These calculated values have been blurred a little, so none is exact.

The (3-/1-) defect level above the top of the valence band obtained with approximate PBE0 for the Li-Ge pair (Li(Al)–Ge(Al)) in wurtzite AlN (P6_3mc, no. 186) (remark: at or just beyond a band edge in HSE06) is 5.89 eV.
For the pair binding energy (positive means attraction) for (Mg(Zn)-W(In))[2+] formed from Mg(Zn)[0] + W(In)[2+] for the W-Mg pair (W(In)–Mg(Zn)) in InGaZnO4 (P2/m, no. 10, compositionally ordered alloy), the approximate r²SCAN value is about 0.1 eV.
In the approximate r²SCAN description of C in the Rh matrix (T = 550 K), the lowest site segregation energy ΔE_seg is -1.01 eV.
With exchange and correlation described by approximate HSE, the pair binding energy (positive means attraction) for neutral pair from neutral constituents for the Fe-B pair (Fe(i)–B(Si)) in Si-I is 1.2 eV.
The approximate r²SCAN data give the energy of segregation to the interface from within In0.25Ga0.75As for interfacial Ge occupying Ga or In lattice sites in the In0.25Ga0.75As/GaAs(001) heterostructure (sheet concentration of 0.78×10¹⁴ atoms/cm²) as 0.00 eV.
In approximate r²SCAN, the upper-bound migration barrier for 2D percolation within the (1 0 0) plane associated with vanadium migration by the interstitial mechanism in Al2O3 (C2/m, θ-phase, charge +3, unpaired electrons: 2) is about 0.9 eV.
Note that the approximate PBE0 (0/1+) defect level above the top of the valence band for the Zr-Sc pair (Zr(Hf)–Sc(Hf)) in HfO2 (Pca2_1, no. 29) is 0.20 eV.
The shift in the Schottky barrier for electrons that approximate r2SCAN (Ansatz, unrelaxed) assigns to P for Si in plane 4 (site 1, with 1 Ge and 3 Si as neighbours) at a contact of amorphous Ti0.50(Si,Ge)0.50 on Si0.5Ge0.5, sample 2 is -0.42 eV.
The approximate HSE06 + SOC value of the valence band lineup (In0.0625Al0.625Ga0.3125Sb measured from Al0.375Ga0.625Sb) for In0.0625Al0.625Ga0.3125Sb/Al0.375Ga0.625Sb on InAs(001) is about 0.0 eV.
What does approximate r2SCAN+rVV10 with HSE06 band edges give for the conduction band lineup (GeSb2Te4 measured from GaGeTe) of GeSb2Te4(0001) on top of GaGeTe(0001)? -0.83 eV.
We consider Cs2SnCl6(111) on top of InSe(0001) (P6_3/mmc), for which the approximate r2SCAN+rVV10 with HSE06 band edges conduction band lineup (Cs2SnCl6 measured from InSe) is 0.72 eV.
Based on approximate r2SCAN with HSE06 band edges, the Φ_Bn for a WSi2/Si(001) Schottky contact, with interfacial Bi (remark: this method failed its lab check) is estimated at 0.44 eV.
Q: What is the approximate HSE partitioning energy (bulk Si0.5Ge0.5 minus bulk Si) for Mg in place of Ge or Si at the interface of Si0.5Ge0.5 on Si(110) (1.19×10¹⁴ per cm²) (remark: another sort of site lies lower; the alloy is an ordered stand-in)? A: -0.61 eV.
Property: segregation energy relative to the bulk; system: Sn_i in the a-Ti0.50Si0.50 layer of a contact to Si (site 2, coordination 3 Ti + 6 Si, sample 1); approximate r2SCAN (Ansatz, unrelaxed, spin orbit: False) value: 5.47 eV.
As for the Cu interstitial at the interface between Si0.75Ge0.25 and the Si(110) substrate (sheet concentration of 1.19×10¹⁴ atoms/cm²) (remark: the alloy is an ordered stand-in), the dopant segregation energy (interface minus Si bulk) with approximate r²SCAN comes out at about -0.05 eV.
When C incorporated on the As sublattice at the Al0.25Ga0.75As-on-GaAs(001) interface (sheet concentration of 1.56×10¹⁴ atoms/cm²) is treated with approximate r²SCAN, the energy difference ΔE when replacing As in the fourth GaAs atomic layer, measured from the main interface site is about 0.11 eV.
Question: For Si0.03125Ge0.96875/GaAs0.375P0.375Sb0.25 on Ge(110) (remark: this method failed a lab check: barrier for electrons), what is the conduction band lineup (GaAs0.375P0.375Sb0.25 measured from Si0.03125Ge0.96875) in approximate HSE06 + SOC? Answer: 0.3 eV.
